NaCu3Pb4O12 (Im-3) by ML-r²SCAN => √⟨v_F²⟩ 2.6 ×10⁵ m/s
SnTi₂Ba₂Si (P4mm, tetragonal) by ML-r2SCAN+rVV10 => √⟨v_F²⟩ 2.3 ×10⁵ m/s
Al₃CuPd₄ (P4/mmm, tetragonal) by ML-r²SCAN => √⟨v_F²⟩ 8 ×10⁵ m/s
NbZr₃Ca₃N₈ (R-3m, rhombohedral) by ML-r²SCAN => √⟨v_F²⟩ 3.1 ×10⁵ m/s
Sc₃GeTe₂ (C2/m, monoclinic) by ML-r²SCAN => √⟨v_F²⟩ 5.0 ×10⁵ m/s
Al₃PtFe₃Si (R3, rhombohedral) by ML-r²SCAN => √⟨v_F²⟩ 2.2 ×10⁵ m/s
Cu₃FeZr₆CN (Fd-3m, cubic) by ML-r²SCAN => √⟨v_F²⟩ 2.0 ×10⁵ m/s
Ge₅SbIr₂Pt (P2/m, monoclinic) by ML-r²SCAN => √⟨v_F²⟩ 5.5 ×10⁵ m/s
RhPAl₂ (P4/mmm, tetragonal) by ML-r²SCAN => √⟨v_F²⟩ 8 ×10⁵ m/s
AlNi₃Sr₃ (Cmcm, orthorhombic) by ML-r²SCAN => √⟨v_F²⟩ 3.5 ×10⁵ m/s
Sr₃CaO (Pmn2₁, orthorhombic) by ML-r2SCAN+rVV10 => √⟨v_F²⟩ 3.0 ×10⁵ m/s
Hf₂PO₂ (R-3m, rhombohedral) by ML-r2SCAN+rVV10 => √⟨v_F²⟩ 5.5 ×10⁵ m/s
LaMgScCo3Cu6Ir (P213) by ML-r²SCAN => √⟨v_F²⟩ 2.6 ×10⁵ m/s
PdSc₂Ge (P2₁/m, monoclinic) by ML-r²SCAN => √⟨v_F²⟩ 3.6 ×10⁵ m/s
La2Pd3Sn4Si (P-4m2) by ML-r²SCAN => √⟨v_F²⟩ 5.7 ×10⁵ m/s
Pt₂Al₃Si₃ (Cmcm, orthorhombic) by ML-r²SCAN => √⟨v_F²⟩ 7.2 ×10⁵ m/s
FeSc₂Ge (P2₁/m, monoclinic) by ML-r²SCAN => √⟨v_F²⟩ 2.5 ×10⁵ m/s
V4AuIn (Cmmm) by ML-r²SCAN => √⟨v_F²⟩ 2.7 ×10⁵ m/s
Sn₃In₄CrO₈ (C2/m, monoclinic) by ML-r²SCAN => √⟨v_F²⟩ 6.0 ×10⁵ m/s
CuAgLa (P-6m2, hexagonal) by ML-r²SCAN => √⟨v_F²⟩ 5.3 ×10⁵ m/s
MoAsTe4 (P-6m2) by ML-r2SCAN+rVV10 => √⟨v_F²⟩ 3.4 ×10⁵ m/s
Au₄Ba₃Ge₄ (R-3m, rhombohedral) by ML-r²SCAN => √⟨v_F²⟩ 4.3 ×10⁵ m/s
Mn₃BaGe₂ (P6₃/mmc, hexagonal) by ML-r²SCAN => √⟨v_F²⟩ 3.7 ×10⁵ m/s
Ge6Mo3IrPd17 (P-1) by ML-r²SCAN => √⟨v_F²⟩ 2.6 ×10⁵ m/s